According to ML-HSE06 + spin-orbit coupling, the Zn₀.₇₅Mg₀.₂₅S₀.₃₁₂₅Te₀.₆₈₇₅–AlAs heterointerface, strained to GaAs (001) (remark: this method failed a lab check) has a conduction-band offset (AlAs minus Zn₀.₇₅Mg₀.₂₅S₀.₃₁₂₅Te₀.₆₈₇₅) of -0.19 eV.

At the ML-HSE06 + spin-orbit coupling level, the AlGaAs (56.25% Al)–AlAs heterointerface, strained to GaAs (110) (remark: this method failed a lab check) shows a conduction-band offset (AlAs minus Al₀.₅₆₂₅Ga₀.₄₃₇₅As) of -0.25 eV.